Machine-learning estimates, not calculations

- 3C-SiC, Be on the Si site next to substitutional Mg on the C sublattice: ML-estimated HSE06 neutral complex dissociation energy 3.88 eV
- 2H-WS2 (space group P63/mmc), chlorine atom occupying a sulfur site paired with a Fe_W substitution: surrogate HSE06 defect-pair binding energy for Cl_S(+1) + Fe_W(0) → Cl_S–Fe_W(+1) 0.29 eV
- rutile TiO2 (space group P42/mnm), fluorine in place of one oxygen atom paired with germanium at a titanium site: ML-predicted HSE06 pair binding energy (F_O(0) + Ge_Ti(0) → F_O–Ge_Ti(0)) -0.01 eV
- wurtzite BeO (space group P63mc), Ta on the Be site beside a S atom occupying an O site: ML-estimated HSE06 association energy for S_O(0) + Ta_Be(-1) → S_O–Ta_Be(-1) 1.2 eV
- β-Si3N4, Ca_Si-Na_i complex: ML-predicted HSE06 complex binding energy, Ca_Si(-1) + Na_i(+1) → Ca_Si–Na_i(0) 1.21 eV
- α-quartz SiO2, complex of a P_Si substitution and a S atom occupying an O site: surrogate HSE06 binding energy (positive if they attract) (P_Si(+1) + S_O(0) → P_Si–S_O(+1)) 0.24 eV
- wurtzite GaN (space group P63mc), Mg atom occupying a Ga site paired with a H atom at an interstitial site: estimated HSE06 charge-conserving binding energy for Mg_Ga(-1) + H_i(+1) → Mg_Ga–H_i(0) 1.12 eV
- bulk 2H-MoS2, Re substituting for Mo in the first coordination shell of La substituting for Mo: ML-estimated HSE06 binding energy (attraction positive) for La_Mo(-1) + Re_Mo(+1) → La_Mo–Re_Mo(0) 0.53 eV
- polar orthorhombic HfO2, nearest-neighbor pair of Li replacing a Hf atom and an Al atom occupying a Hf site: surrogate HSE06 binding energy associated with Al_Hf(-1) + Li_Hf(0) → Al_Hf–Li_Hf(-1) 1.1 eV
- Hf0.5Zr0.5O2 in hafnia's polar orthorhombic form, with Hf and Zr in alternate (001) planes, H at an interstitial site paired with Mg occupying one Hf site at nearest-neighbour distance: estimated HSE06 neutral binding energy 4.82 eV
- corundum (Al2O3), single Se atom replacing O and a single S atom replacing O on neighbouring sites: ML-estimated HSE06 binding energy (positive if they attract) (between neutral defects) 0.3 eV
- Si2N2O (space group Cmc21), As_O-Ge_Si pair: ML-predicted HSE06 association energy for As_O(-1) + Ge_Si(-2) → As_O–Ge_Si(-3) -0.54 eV
- silicon, Ni interstitial next to interstitial Co: ML-estimated HSE06 neutral binding energy 0.18 eV
- h-BN, vanadium interstitial defect neighboring a W dopant on a B site: estimated HSE binding energy (positive if they attract) (W_B(-1) + vanadium_i(0) → W_B–vanadium_i(-1)) 2.63 eV
- zinc-blende SiGe, Ge monovacancy paired with the N-on-Ge substitution at nearest-neighbour distance, an ordered alloy: ML-predicted HSE06 binding energy (positive if they attract) (N_Ge(-1) + v_Ge(-1) → N_Ge–v_Ge(-2)) 1.04 eV
- germanium, Sb replacing a Ge atom beside C at a Ge site: ML-estimated HSE06 binding energy (positive if they attract) (C_Ge(0) + Sb_Ge(+1) → C_Ge–Sb_Ge(+1)) -0.05 eV
- monoclinic ZrO2 (space group P21/c), empty Zr lattice site adjacent to Sn at a site normally held by Zr: ML-predicted HSE06 neutral-state association energy 0.18 eV
- cubic Sc2O3 (space group Ia-3), As at an O site paired with substitutional Ga on the Sc sublattice: estimated HSE06 binding energy at E_F = the conduction band's bottom 0.38 eV
- ZB GaAs, nearest-neighbor pair of Mo in place of one Ga atom and As replacing a Ga atom: ML-HSE06 binding energy for E_F pinned at the valence band's top -0.67 eV
- periclase (MgO), single Cu interstitial next to one H atom in an interstitial position: surrogate HSE06 binding energy with pair and constituents neutral 3.06 eV
- cubic CeO2, B on Ce's site next to Ti on Ce's site: estimated HSE06 reaction energy gain for B_Ce(-1) + Ti_Ce(0) → B_Ce–Ti_Ce(-1) 0.52 eV
- zincblende InP, defect pair of a titanium dopant on an indium site and the vanadium interstitial: ML-HSE06 pairing energy for Fermi level at the conduction band minimum (positive = bound) 0.62 eV
- rhombohedral LaAlO3, substitutional C on the Al site adjacent to the Lu_La substitutional defect: surrogate HSE06 reaction energy gain for C_Al(-2) + Lu_La(0) → C_Al–Lu_La(-2) 0.14 eV
- cubic diamond (C), silicon substituting for carbon next to substitutional tin on the carbon sublattice: ML-HSE06 binding energy when E_F lies at the valence band's top -1.79 eV
- crystalline InGaZnO4, with Ga and Zn ordered in rows, empty Ga lattice site paired with the Ga-on-Zn substitution at nearest-neighbour distance: ML-HSE06 complex binding energy for total charge -2 1.24 eV
- hafnon, HfSiO4, Sr_Si substitutional defect adjacent to Zr on the Hf sublattice: ML-estimated HSE06 neutral binding energy 0.34 eV
- bixbyite In2O3 (space group Ia-3), first-neighbour pair formed by Li at a site normally held by In and the Na_i defect: surrogate HSE06 charge-conserving binding energy for Li_In(-2) + Na_i(+1) → Li_In–Na_i(-1) 1.49 eV
- wurtzite AlN (space group P63mc), nearest-neighbor pair of a V_N vacancy and I on the N site: surrogate HSE06 association energy for I_N(0) + v_N(0) → I_N–v_N(0) 2.27 eV
- α-quartz GeO2 (space group P3121), Al on Ge's site next to interstitial Cr: surrogate HSE06 pair binding energy at total charge 0 1.22 eV
- zinc-blende ZnTe, V_Te vacancy paired with an extra, interstitial potassium atom: ML-estimated HSE06 binding energy of the +3 complex -0.43 eV
- tetragonal SrTiO3, one Al atom in place of a host Sr atom and the Sb-on-Sr substitution side by side: estimated HSE06 complex binding energy, Al_Sr(+1) + Sb_Sr(+1) → Al_Sr–Sb_Sr(+2) 0.22 eV
- litharge-type SnO, Sr on Sn's site next to interstitial Cl: estimated HSE06 equilibrium binding energy at the valence band's top 0.33 eV